Throughout this document, values are a machine-learned model's estimates of what the named functional would produce, not calculations or measurements. Some random noise has been added.

Note that the surrogate r²SCAN interface segregation energy for an extra Hf atom between lattice sites located at the Si(111)/La boundary (remark: an idealized interface) is -1.8 eV.
We report the surrogate r²SCAN dopant segregation energy (best interface site relative to the semiconductor interior, negative if the interface is preferred) for one vanadium atom in an interstitial position at the interface of Mo on Ge(100) (remark: an idealized interface) as -2.94 eV.
The table lists the surrogate HSE interstitial trapping energy for the Ru interstitial bound to the vacancy-dopant cluster Se2V in diamond-cubic germanium (Fd-3m, #227) (remark: all defects neutral) as 2.6 eV.
For the work of separation after relaxation for the TiN(001)/Al-terminated Ti2AlC(0001) stack with Si at 0.59 monolayer coverage between the layers (remark: this method has passed no lab check, and failed one on pairs that react), the surrogate r²SCAN+rVV10 value is 1.2 J/m2.
Q: What is the surrogate HSE association energy (isolated defects minus complex) for neutral pair from neutral constituents for Zr at a substitutional site neighboring an interstitial Hf atom (Zr(Ge)–Hfᵢ) in diamond-cubic Ge? A: about 2.0 eV.
